Machine-learning estimates, not calculations

Crystal & Functional & Remark & Result \\
\hline
cubic SrS (100)/cubic IrAs3 (100) & estimated r2SCAN+rVV10 & - & work of separation (WoS) 0.46 J m-2 \\
cubic Cu (100)/TiSi2 (111) (Fddd) & estimated r2SCAN+rVV10 & - & work of separation (WoS) 2.89 J m-2 \\
cubic TiN (100)/cubic PrHg (110) & estimated r2SCAN+rVV10 & - & work of separation (WoS) 1.41 J m-2 \\
monoclinic Ag2ZnSiS4 (010)/cubic CeO2 (111) & estimated r2SCAN+rVV10 & - & work of separation (WoS) 0.83 J m-2 \\
hexagonal TaGe2 (10-11)/rhombohedral Sb2Te3 (0001) & estimated r2SCAN+rVV10 & this method failed a lab check: work of separation & work of separation (WoS) 0.97 J m-2 \\
tetragonal CuAu (001)/tetragonal MgF2 (100) & estimated r2SCAN+rVV10 & this method failed a lab check: work of separation & work of separation (WoS) 0.52 J m-2 \\
hexagonal Be (10-11)/cubic LiGa (110) & estimated r2SCAN+rVV10 & - & work of separation (WoS) 1.82 J m-2 \\
trigonal Zr5Te6 (10-11)/orthorhombic Ba2In2O5 (100) & estimated r2SCAN+rVV10 & this method failed a lab check: work of separation & work of separation (WoS) 2.57 J m-2 \\
TiAl (101) deposited on KCl (110) & estimated r2SCAN+rVV10 & this method failed a lab check: a work of adhesion's change between two substrates & interfacial cleavage energy 0.56 J m-2 \\
Ba (110) deposited on Si2N2O (110) & estimated r2SCAN+rVV10 & this method failed its lab check & interfacial cleavage energy 2.29 J m-2 \\
cubic CaS (100)/orthorhombic InI (111) & estimated r2SCAN+rVV10 & - & work of separation (WoS) 0.44 J m-2 \\
cubic Ir3Ge7 (100)/hexagonal SrAgP (10-10) & estimated r2SCAN+rVV10 & this method failed a lab check: work of separation & work of separation (WoS) 1.62 J m-2 \\
Pbam Y4C5(010) on P63mc ZnO(0001)A & estimated r2SCAN+rVV10 & this method failed a lab check: work of separation & work of separation (WoS) 3.14 J m-2 \\
cubic SmRh (111)/cubic LiI (110) & estimated r2SCAN+rVV10 & this method failed a lab check: work of separation & work of separation (WoS) 0.78 J m-2 \\
hexagonal Zr5Al3C (10-10)/cubic NiMnSb (110) & estimated r2SCAN+rVV10 & - & work of separation (WoS) 2.75 J m-2 \\
Fm-3m Ir2P(110) on P63mc MoN(10-11) & estimated r2SCAN+rVV10 & - & work of separation (WoS) 3.32 J m-2 \\
hexagonal MoS2 (0001)/tetragonal LaOF (101) & estimated r2SCAN+rVV10 & - & work of separation (WoS) 0.35 J m-2 \\
La (111) deposited on LaGaO3 (120) & estimated r2SCAN+rVV10 & this method failed a lab check: a work of adhesion's change between two substrates & interfacial cleavage energy 2.52 J m-2 \\
rhombohedral RbTmO2 (10-11)/cubic CuBr (110) & estimated r2SCAN+rVV10 & - & work of separation (WoS) 0.71 J m-2 \\
orthorhombic ZrSi (001)/cubic Sr3SnO (110) & estimated r2SCAN+rVV10 & - & work of separation (WoS) 0.88 J m-2 \\
K (110) deposited on RuB2 (110) & estimated r2SCAN+rVV10 & this method has passed no lab check, and failed one on pairs that react & interfacial cleavage energy 1.32 J m-2 \\
cubic AlAs (110)/rhombohedral KHoS2 (0001) & estimated r2SCAN+rVV10 & - & work of separation (WoS) 0.2 J m-2 \\
cubic Cu (110)/tetragonal TaRu (101) & estimated r2SCAN+rVV10 & - & work of separation (WoS) 3.94 J m-2 \\
Zr(0001) on N-ended Ta2N(11−21) (ε-Fe2N structure) & estimated r2SCAN+rVV10 & this method has passed no lab check, and failed one on pairs that react & interfacial cleavage energy 4.31 J m-2 \\